Crystal & Space group & Case & Method & Remark & Result \\
\hline
a-SiO$_{2}$/a-HfO$_{2}$ interface with Ti–Ca oxide interlayer (cation ratio 50:50) & - & - & ML-r²SCAN & a learned potential made the glass; this method failed a lab check; the HfO2 is largely crystalline & gate threshold voltage shift -0.444 V \\
monoclinic LiCr$_{4}$O$_{5}$ & C2/m, no. 12 & (201) face & ML-r²SCAN & - & E$_{surf}$ 1.26 J m-2 \\
tetragonal Zn$_{2}$SiSe$_{4}$ & I$\bar{4}$2m, no. 121 & - & ML-r²SCAN & - & isotope-pure κ$_{ph}$ at T = 300 K, averaged over directions (BTE, r2SCAN) 7.9 W m⁻¹ K⁻¹ \\
rhombohedral Bi$_{3}$In$_{3}$Se$_{8}$ & R$\bar{3}$m, no. 166 & (0001) face & ML-r2SCAN+rVV10 & - & WF 4.81 eV \\
Ta-O-N glass (N/(N+O) = 0.05) & - & - & ML-r2SCAN+rVV10 & a learned potential made the glass & volumetric mass density 7.67 g/cc \\
La$_{0.55}$Ta$_{0.36}$Te$_{0.05}$Zr$_{0.04}$O$_{x}$ glass & - & - & ML-r2SCAN with HSE06's shift & a learned potential made the glass; this method failed a lab check & estimated Tauc gap 4.82 eV \\
monoclinic CaNbF$_{7}$ & P2$_{1}$/m, no. 11 & (010) face, from the bulk band edges & ML-HSE & - & ionization potential 11.15 eV \\
film of TmO$_{0.91}$N$_{0.39}$ on WSe$_{2}$ monolayer & - & - & ML-r2SCAN with hybrid band edges & a learned potential made the glass; this method failed a lab check; 4f levels left out & ΔE$_{c}$ (Tm$_{1}$O$_{0.91}$N$_{0.39}$ relative to WSe$_{2}$) 2.16 eV \\
rhombohedral BaAg$_{4}$As$_{2}$ & R$\bar{3}$m, no. 166 & - & ML-r²SCAN & - & shear modulus G 18.1 GPa \\
orthorhombic TlF·2H$_{2}$O & Pmc2$_{1}$, no. 26 & (010) face, from the bulk band edges & ML-HSE & - & ionization potential 6.50 eV \\
tetragonal Zr$_{4}$FeRu$_{3}$ & P4/mmm, no. 123 & - & ML-r²SCAN & - & Drude plasma frequency 3.74 eV \\
HfPt3 on AlGaN2(10-10) & - & - & ML-r2SCAN with HSE06 band edges & this method failed a lab check & n-type SBH 1.99 eV \\
rhombohedral HgCd$_{4}$Se$_{5}$ & R3m, no. 160 & (11$\bar{2}$0) face, from the bulk band edges & ML-r2SCAN+rVV10 & - & ionization potential 5.77 eV \\
orthorhombic CuNi$_{2}$ & Cmcm, no. 63 & (001) face & ML-BEEF-vdW, on RPBE's structures & - & adsorption energy ΔE_O calculated with the BEEF-vdW functional 0.09 eV \\
triclinic Zn$_{2}$Ag$_{5}$In$_{4}$ & P$\bar{1}$, no. 2 & - & ML-r²SCAN & - & estimated electronic band gap 0.00 eV \\
Fm$\bar{3}$m Pt(100)/I$\bar{4}$3d Bi$_{4}$Si$_{3}$O$_{12}$(110) stack & - & - & ML-r2SCAN+rVV10 with HSE06 band edges & this method failed a lab check & n-type SBH 2.69 eV \\
rhombohedral Ag$_{7}$Te$_{3}$S & R3m, no. 160 & (0001) face & ML-r2SCAN+rVV10 & - & E$_{surf}$ 0.34 J m-2 \\
orthorhombic CdZn$_{3}$Se$_{4}$ & Pmn2$_{1}$, no. 31 & - & ML-r2SCAN+rVV10 & - & E$_{f}$ -0.79 eV per atom \\
Fm-3m Au(111) on P42/mnm SnO2(101), fit 2 & - & - & ML-r2SCAN+rVV10 with HSE06 band edges & this method failed a lab check & n-type SBH 0.19 eV \\
monoclinic Ra$_{3}$GdIrRuO$_{9}$ & C2/c, no. 15 & - & ML-r2SCAN+rVV10 & - & isotope-pure κ$_{ph}$ at T = 300 K, averaged over directions (BTE, r2SCAN) 2.06 W m⁻¹ K⁻¹ \\
cubic WRh$_{15}$Si$_{16}$ & Fm$\bar{3}$m, no. 225 & - & ML-r²SCAN & - & shear modulus G 81 GPa \\
InGa2N3 & Pna21 & - & ML-r2SCAN and r2SCAN+rVV10 & - & low-frequency dielectric constant 10.9 \\
orthorhombic ZrVO$_{3}$ & Pnma, no. 62 & - & ML-r2SCAN+U & - & incompressibility 190 GPa \\
K2Ta3Cr3Ni3Sn4 & Amm2 & - & ML-r²SCAN & - & Drude plasma frequency 1.81 eV \\